Machine-learning estimates (not first-principles results):

| Compound | Theory | Valence offset (film less substrate) [eV] |
|---|---|---|
| AlAsO4(0001) covered by AlInP2(100) [zincblende (110)] | ML-r2SCAN+rVV10 with HSE06 band edges | 3.59 |
| LaYO3(110) covered by V2MoO8(010) | ML-r2SCAN+rVV10 with HSE06 band edges | -0.18 |
| P21/m ZrSe3(001) on Pnma Ca2GeO4(010) | ML-r2SCAN+rVV10 with HSE06 band edges | 0.89 |
| Fd-3m Mg2GeO4(110) on F-43m BeSe(110), fit 2 | ML-r2SCAN+rVV10 with HSE06 band edges | -2.83 |
| F-43m AlAs(110) on C2/c SnNb2O6(100) | ML-r2SCAN+rVV10 with HSE06 band edges | 0.63 |
| Ba2ZnAs2(010) covered by TeO2(101) | ML-r2SCAN+rVV10 with HSE06 band edges | -2.63 |
| WS2(0001) covered by KNO3(11-20) | ML-r2SCAN+rVV10 with HSE06 band edges | -2.26 |
| P-3m1 ZrS2(0001) on R-3c Ga2O3(01-12) | ML-r2SCAN+rVV10 with HSE06 band edges | 1.03 |
| Bi2OS2(001) covered by SnO(001) | ML-r2SCAN+rVV10 with HSE06 band edges | 0.90 |
| R-3 CaPtF6(01-12) on Pnna SnWO4(100) | ML-r2SCAN+rVV10 with HSE06 band edges | -2.64 |
| R-3m B(10-11) on Cmc21 BaZnF4(010) | ML-r2SCAN+rVV10 with HSE06 band edges | 5.44 |
| InGaO3(10-10) covered by AgInSe2(110), coincidence cell 3 | ML-r2SCAN+rVV10 with HSE06 band edges | 2.07 |
| F-43m InAs(110) on P31c Si3N4(10-10) | ML-r2SCAN+rVV10 with HSE06 band edges | 1.40 |
| cubic BN(110) covered by Ge2ON2(110), coincidence cell 2 | ML-r2SCAN+rVV10 with HSE06 band edges | -0.59 |
| Bi12GeO20(110) covered by BaH2(011) | ML-r2SCAN+rVV10 with HSE06 band edges | 0.65 |
| P4mm BaTiO3(110) on F-43m AlAs(110) | ML-r2SCAN+rVV10 with HSE06 band edges | -3.24 |